# ML estimates (not calculations)

Crystal, Symmetry, Functional, Elastic shear modulus [GPa]
Cd2 S1 Te2 Zn1, "P-1, No. 2", ML-r2SCAN+rVV10, 17.1
Er2 Si4 Ti3, "P4_12_12, No. 92", ML-r2SCAN, 86
Ac1 In5, "P6/mmm, No. 191", ML-r2SCAN, 13.1
Cl10 O1 Te4 W2, "P1, No. 1", ML-r2SCAN+rVV10, 6.4
C18H36Cl4N8O6Pt, "P-1, No. 2", ML-r2SCAN+rVV10, 5.9
Li3 Se4 Te8 V3, "P2_1, No. 4", ML-r2SCAN, 10.9
Ag2 Al8 Co1 Cu4 Fe1, "R-3m, No. 166", ML-r2SCAN, 62
Sn3Sb2, R-3m, ML-r2SCAN+rVV10, 30.1